Surrogate-model predictions

Pm-3m Sr3SnO(100) on Fm-3m Pt(110)
functional: ML-predicted r2SCAN+rVV10
work of separation: 3.4 J/m²

film of ZrW2(110) on orthorhombic BiVO4(010)
functional: ML-predicted r2SCAN+rVV10
remark: this method failed a lab check: work of separation
work of separation: 2.6 J/m²

Fm-3m Al(100) on Pm-3m AuZn(100)
functional: ML-predicted r2SCAN+rVV10
work of separation: 2.5 J/m²

film of BaPd(010) on As(0001)
functional: ML-predicted r2SCAN+rVV10
work of separation: 0.8 J/m²

I4/mmm VNi3(101) on Fm-3m DyH2(111)
functional: ML-predicted r2SCAN+rVV10
work of separation: 3.1 J/m²

film of MnIr(112) on Mg(0001)
functional: ML-predicted r2SCAN+rVV10
work of separation: 2.9 J/m²

film of Ar(111) on YOF(0001)
functional: ML-predicted r2SCAN+rVV10
work of separation: 0.1 J/m²

film of RbAu(110) on K2PtCl6(110)
functional: ML-predicted r2SCAN+rVV10
work of separation: 0.6 J/m²

film of Tl2O(0001) on MgV2O6(001)
functional: ML-predicted r2SCAN+rVV10
work of separation: 0.3 J/m²

film of MgB2(0001) on cubic BN(111)B
functional: ML-predicted r2SCAN+rVV10
remark: this method failed a lab check: work of separation
work of separation: 4.3 J/m²

film of Ho(0001) on Sr3V2O8(0001)
functional: ML-predicted r2SCAN+rVV10
remark: this method failed a lab check: work of separation
work of separation: 1.3 J/m²

film of Pt(110) on Li2S(111)
functional: ML-predicted r2SCAN+rVV10
remark: this method failed a lab check: work of separation
work of separation: 1.5 J/m²